| Crystal | Symmetry | Theory | ⟨ε_2^inter⟩ (800–2500 nm) |
|---|---|---|---|
| monoclinic InIr8Mg4Ru3Si6 | C2/m, #12 | ML-r2SCAN | 30.1 |
| Y6Tc2Ag | Immm | ML-r2SCAN | 39.4 |
| orthorhombic AlBa3Ge3 | Imm2, #44 | ML-r2SCAN | 12.3 |
| monoclinic MgSn2SrTi | Pm, #6 | ML-r2SCAN | 18.5 |